## bilayer Nb3SiS6
ML-r2SCAN+rVV10 results
remark: this method failed a lab check
separation work: 0.365 J/m^2